# Properties predicted by machine learning for known or invented materials (not simulated directly)

ML-r²SCAN+SOC predicts that Tl2BeF4 in Pnma has a r2SCAN gap with the coupling of 4.5 eV. ML-r²SCAN+SOC gives HoLiTe2 in I4_1/amd, no. 141 (remark: 4f levels left out) a r2SCAN gap with the coupling of 0.9 eV. ML-r²SCAN+SOC gives B2AsN in R32, no. 155 a r2SCAN gap with the coupling of 1.1 eV. ML-r²SCAN+SOC predicts that Ti2Zr4Y3Li3N12 in P1, no. 1 has a r2SCAN gap with the coupling of 0.9 eV. ML-r²SCAN+SOC gives Na4Zr2SiO16C4 in C2/c, no. 15 a r2SCAN gap with the coupling of 4.7 eV. ML-r²SCAN+SOC gives C12H13Cl5O2S in P-1, no. 2 a r2SCAN gap with the coupling of 3.5 eV. ML-r²SCAN+SOC gives U3MgSr8P10N in P-1, no. 2 a r2SCAN gap with the coupling of 0.6 eV. ML-r²SCAN+SOC gives Bi7As3O18 in P1, no. 1 a r2SCAN gap with the coupling of 2.9 eV. ML-r²SCAN+SOC gives CaBe2P2O8 in P-3, no. 147 a r2SCAN gap with the coupling of 6.7 eV. ML-r²SCAN+SOC gives BiCaF5 in C2/c, no. 15 a r2SCAN gap with the coupling of 3.9 eV. ML-r²SCAN+SOC predicts that SnCu2BaTe4 in Ama2, no. 40 has a r2SCAN gap with the coupling of 0.3 eV. ML-r²SCAN+SOC predicts that HfCuKSe3 in Cmcm, no. 63 has a r2SCAN gap with the coupling of 0.6 eV. ML-r²SCAN+SOC gives Rb5AgP2 in P63/mmc a r2SCAN gap with the coupling of 0.7 eV. ML-r²SCAN+SOC predicts that Ag8Na4Cl3F9 in I-42m, no. 121 has a r2SCAN gap with the coupling of 1.0 eV. ML-r²SCAN+SOC gives AgPdCl3O9 in P-1, no. 2 a r2SCAN gap with the coupling of 1.6 eV. ML-r²SCAN+SOC predicts that AlBiSe3 in P2_1/m, no. 11 has a r2SCAN gap with the coupling of 0.7 eV. ML-r²SCAN+SOC predicts that Zn2Cd2Te3Se in Cmm2, no. 35 has a r2SCAN gap with the coupling of 1.2 eV. ML-r²SCAN+SOC gives USc3B3O12 in P6_3/mmc, no. 194 a r2SCAN gap with the coupling of 1.8 eV. ML-r²SCAN+SOC predicts that AgGa3FrTe6As in C2/m, no. 12 has a r2SCAN gap with the coupling of 0.8 eV. ML-r²SCAN+SOC predicts that C20H34N4O18U2 in P-1 has a r2SCAN gap with the coupling of 1.8 eV. ML-r²SCAN+SOC predicts that C34H20MgO8 in P-1, no. 2 has a r2SCAN gap with the coupling of 2.5 eV. ML-r²SCAN+SOC gives TiMgSeO6 in P-31c, no. 163 a r2SCAN gap with the coupling of 2.6 eV. ML-r²SCAN+SOC gives Ag4CrTi2K5Te2Se8 in C222, no. 21 a r2SCAN gap with the coupling of 0.9 eV. ML-r²SCAN+SOC gives PaBa2N3 in Cmce, no. 64 a r2SCAN gap with the coupling of 0.9 eV. ML-r²SCAN+SOC predicts that RbH2PO3Se in Cm, no. 8 has a r2SCAN gap with the coupling of 4.4 eV. ML-r²SCAN+SOC gives PtNa2Te3O12 in R-3m, no. 166 a r2SCAN gap with the coupling of 1.7 eV. ML-r²SCAN+SOC predicts that TcRb2H9 in Cmc2_1, no. 36 has a r2SCAN gap with the coupling of 4.9 eV. ML-r²SCAN+SOC predicts that ScBaPO in Pmc2_1, no. 26 has a r2SCAN gap with the coupling of 1.6 eV. ML-r²SCAN+SOC gives Sr2Lu2O5 in P4/mmm a r2SCAN gap with the coupling of 2.2 eV. ML-r²SCAN+SOC predicts that LaGe10BH10O8 in R-3m, no. 166 has a r2SCAN gap with the coupling of 2.5 eV. ML-r²SCAN+SOC gives C14H13Bi3O4Se2 in P-1, no. 2 a r2SCAN gap with the coupling of 1.8 eV. ML-r²SCAN+SOC predicts that CsAcS2O8 in P2_1/m, no. 11 has a r2SCAN gap with the coupling of 6.5 eV.